# Output of a DFT surrogate for real and hypothetical materials

[ML-r2SCAN+U] monoclinic CaW(AsO4)2 [C2/m]: m*_DOS,h = 9 m_0
[ML-r2SCAN+rVV10] monoclinic Tl2Li2NpSe4 [C2/m]: m*_DOS,h = 2.0 m_0
[ML-r2SCAN+U+rVV10] GaF5 [Pbcm]: m*_DOS,h = 15 m_0
[ML-r²SCAN] orthorhombic LiTl2Ga3O6 [I2_12_12_1]: m*_DOS,h = 5 m_0
[ML-r2SCAN+rVV10] AgH8C10O4F6 [P-1]: m*_DOS,h = 8 m_0
[ML-r²SCAN] cubic Be4B6O13 [I-43m]: m*_DOS,h = 11 m_0
[ML-r²SCAN] triclinic ScAlCuTeRhO8 [P1]: m*_DOS,h = 11 m_0
[ML-r2SCAN+rVV10] monoclinic Na3La2AcSe6 [C2/m]: m*_DOS,h = 3.1 m_0
[ML-r2SCAN+U] monoclinic Tl2ZnF4 [C2/m]: m*_DOS,h = 3.2 m_0
[ML-r2SCAN+rVV10] monoclinic RbBiTe2Cl [P2_1/m]: m*_DOS,h = 1.7 m_0
[ML-r²SCAN] triclinic MgP [P-1]: m*_DOS,h = 1.4 m_0
[ML-r²SCAN] Ba2Yb(GaO3)2Cl [P21/m]: m*_DOS,h = 8 m_0
[ML-r2SCAN+U] RbAgUF6 [P-3]: m*_DOS,h = 24 m_0
[ML-r2SCAN+U] La2ZnNiTe6 [P21/c]: m*_DOS,h = 1.4 m_0
[ML-r²SCAN] cubic Tb3Ag3Sb4 [I-43d]: m*_DOS,h = 3.8 m_0
[ML-r2SCAN+rVV10] monoclinic AlAuSe3 [Cc]: m*_DOS,h = 2.1 m_0